Machine-learning estimates, not calculations

ML-HSE06 run on 4H-SiC [P63mc], Cd on Si's site next to P on Si's site (remark: shallow levels aren't counted) finished: E(+1/0) - E_VBM = 0.24 eV